Estimated by a model fitted to DFT

trigonal CaZn2P2(10-11)/cubic CdTe(110); estimated r²SCAN+rVV10; work of separation: 0.38 J m⁻²
cubic CrN(100)/tetragonal SrS2(112); estimated r²SCAN+rVV10; work of separation: 1.22 J m⁻²
orthorhombic CrB(010)/monoclinic CuAl(10-1); estimated r²SCAN+rVV10; work of separation: 4.14 J m⁻²
Fd-3m Co3O4(110) on F-43m LiZnP(110); estimated r²SCAN+rVV10; work of separation: 1.76 J m⁻²
orthorhombic Sc2Te3(001)/rhombohedral NaInSe2(10-14); estimated r²SCAN+rVV10; work of separation: 0.41 J m⁻²
polar orthorhombic hafnia-structured HfO2(110)/Ca(001) interface; estimated r²SCAN+rVV10 (remark: this method failed a lab check: a work of adhesion's change between two substrates); work of separation: 1.55 J m⁻²
cubic TiN(100)/anti-ThCr2Si2-type Gd2BiO2(001); estimated r²SCAN+rVV10; work of separation: 2.05 J m⁻²
YAlO3(001)/Fe(110) interface; estimated r²SCAN+rVV10 (remark: this method failed a lab check: a work of adhesion's change between two substrates); work of separation: 1.78 J m⁻²
C2/m CoGe(100) on Fm-3m Xe(111); estimated r²SCAN+rVV10 (remark: this method failed a lab check: work of separation); work of separation: 0.28 J m⁻²
TaSi2(11−21)/Rh(001) interface; estimated r²SCAN+rVV10 (remark: this method has passed no lab check, and failed one on pairs that react); work of separation: 5.16 J m⁻²
cubic HfC(100)/orthorhombic Cu3Ge(001); estimated r²SCAN+rVV10; work of separation: 2.2 J m⁻²
CsCl-type NdCd(100)/rhombohedral PrAlO3(01-12); estimated r²SCAN+rVV10 (remark: this method failed a lab check: work of separation); work of separation: 1.89 J m⁻²
cubic YPd3(111)/TaN(10-11) [P-6m2]; estimated r²SCAN+rVV10; work of separation: 3.57 J m⁻²
monoclinic Pt3Si(11-1)/cubic Pd3Sn(111); estimated r²SCAN+rVV10; work of separation: 3.43 J m⁻²
fcc Pd(110)/tetragonal Ba2ZrO4(001); estimated r²SCAN+rVV10 (remark: this method failed a lab check: work of separation); work of separation: 1.21 J m⁻²
Pm-3m TmIn3(100) on F-43m BAs(110); estimated r²SCAN+rVV10 (remark: this method failed a lab check: work of separation); work of separation: 1.64 J m⁻²
cubic Ca(100)/TiSi2-type RuAl2(001); estimated r²SCAN+rVV10 (remark: this method failed a lab check: work of separation); work of separation: 2.01 J m⁻²
bcc K(110)/cubic TaC(100); estimated r²SCAN+rVV10; work of separation: 0.74 J m⁻²
cubic DyH2(111)/α-Ti3AlC2(0001); estimated r²SCAN+rVV10; work of separation: 2.55 J m⁻²
C2/m TaAs2(20-1) on Pm-3m YbHg(100); estimated r²SCAN+rVV10; work of separation: 2.63 J m⁻²
cubic LaS(100)/trigonal Ni2In3(01-11); estimated r²SCAN+rVV10; work of separation: 1.33 J m⁻²
I41/amd Sn(110) on P-3m1 BaMg2Bi2(0001); estimated r²SCAN+rVV10 (remark: this method failed a lab check: work of separation); work of separation: 0.77 J m⁻²
Pmmn RuB2(110) on Pm-3m ScF3(110); estimated r²SCAN+rVV10 (remark: this method failed a lab check: work of separation); work of separation: 0.98 J m⁻²
fcc Ag(111)/zinc-blende ZnTe(111)A; estimated r²SCAN+rVV10 (remark: this method failed a lab check: work of separation); work of separation: 0.86 J m⁻²